Sn (tin) (No. 141), isolated Nb solute atom / ML-r2SCAN / solution energy referenced to the solute's elemental chemical potential: 1.62 eV
CdKBr3 (No. 194) / ML-r²SCAN+rVV10 / E_form: -1.40 eV atom⁻¹
Ga2AsP(110) with a VNi2Ga overlayer / ML-r2SCAN / interfacial energy: 0.76 J m-2
Pd6LaCa8 (No. 148) / ML-r2SCAN / ωp: 2.59 eV
RuNd3O7 (No. 38) / ML-r2SCAN (remark: without LO-TO splitting) / highest optical phonon frequency at Γ: 753 cm⁻¹
Tl2MnPH4O8 (No. 13) / ML-r2SCAN / direction-averaged phonon thermal conductivity of the isotopically pure crystal at 300 K from the Boltzmann transport equation with r2SCAN: 0.93 W/(m K)
Zn2Be2ZrSi4Ge2N12 (No. 7), (010) surface / ML-r2SCAN / ionization energy: 5.42 eV
Nb (niobium), isolated P solute atom / ML-r2SCAN / solution energy referenced to the solute's elemental chemical potential: -1.41 eV
ZrSiSe/single-layer PbI2 junction / ML-r²SCAN+rVV10 with HSE06 band edges (remark: this method failed a lab check) / n-type Schottky barrier: 0.70 eV
amorphous Se-Te-Ge-S (21 at.% Te, 18 at.% Ge and 12 at.% S, balance Se) / ML-r²SCAN+rVV10 (remark: a learned potential made the glass) / ρ: 4.35 g/cm³
RuPdCa2O6 (No. 174) / ML-PBEsol / bulk modulus: 144 GPa
Ba(BrO3)2 (barium bromate) (No. 43) / ML-HSE06 / high-frequency dielectric constant: 2.77
K2Se2O7 (No. 1), (1-11) surface / ML-r2SCAN / surface energy: 0.19 J m-2
InP (F-43m), Si on In's site / an ML model of the study of a defect (r²SCAN+rVV10, against HSE06's band edges) (remark: further charges may be stable) / energy of formation of the defect with the Fermi energy at the gap centre, in the growth limit that favours it: 0.10 eV
crystalline Zr3HfN4/amorphous Al2O3 stack / ML-r2SCAN (remark: a learned potential made the glass) / work per unit area to separate the interface without relaxation: 1.28 J m-2
In0.5Ga0.5P0.4375Sb0.5625/CdS on GaSb(001) / ML-HSE06 + SOC (remark: this method failed a lab check) / valence band offset of In0.5Ga0.5P0.4375Sb0.5625 with respect to CdS: 1.48 eV
NbN(100)/single-layer InSe junction / ML-r²SCAN+rVV10 / energy per unit area to separate the interface into unrelaxed slabs: 1.52 J m-2
NbY2 (Immm), (010) surface / ML-r2SCAN / surface energy: 1.14 J m-2
BaNi2(PO4)2 (P21/c), at 300 K / ML-r2SCAN / lattice contribution to thermal conductivity in the isotopically pure limit: 2.49 W/(m K)
Ba3N2 (R-3c), (0001) surface / ML-r2SCAN / surface energy: 0.33 J m-2
amorphous Se64Ta20Sr16 oxide / ML-r2SCAN (remark: a learned potential made the glass) / predicted energy gap including band tails: 3.21 eV
Ni2In2Al4SeF16 (No. 2) / ML-r²SCAN+rVV10 / G-modulus: 23.2 GPa
AgTa2S4 (Fd-3m) / ML-r2SCAN / E_form: -0.96 eV atom⁻¹
C7H7N3 (No. 29), H_C + C_H antisite pair, charge: 0 / ML-r2SCAN / site-exchange energy for two neighboring atoms: 0.81 eV
LiSc4S2 (No. 63) / ML-r2SCAN / G-modulus: 40.5 GPa
R-3m RbLaS2(10-14) on F-43m SiGe(110) / ML-r²SCAN+rVV10 with HSE06 band edges / valence band offset of RbLaS2 with respect to SiGe: -2.05 eV
La12CuPb4 (Im-3m), (310) surface / ML-r2SCAN / surface energy: 0.81 J m-2
In (indium) (No. 139), isolated Sb solute atom / ML-r2SCAN / solution energy referenced to the solute's elemental chemical potential: 0.38 eV
Ca(IO3)2·Be2O (No. 14) / ML-r²SCAN0 (remark: without LO-TO splitting) / highest optical phonon frequency at Γ: 1099 cm⁻¹
LaPdGe2 (Cmcm) / ML-r2SCAN (remark: without LO-TO splitting) / highest optical phonon frequency at Γ: 234 cm⁻¹
hexagonal Si3N4(10-10)/NbO(100) / ML-r²SCAN+rVV10 (remark: this method failed a lab check) / work of separation: 3.57 J m-2
Mg2Ag3P5O16 (No. 13) / ML-r²SCAN+rVV10 / electron band mass: 0.55 mₑ